Compound  Symmetry  Theory  Result
SrFeP4O12  C2/c, no. 15  ML-r2SCAN+U  phonon free energy at 50 K 95 meV/atom
SrCaAg2Zn  P-43m  ML-r²SCAN  bulk modulus divided by modulus of rigidity 3.1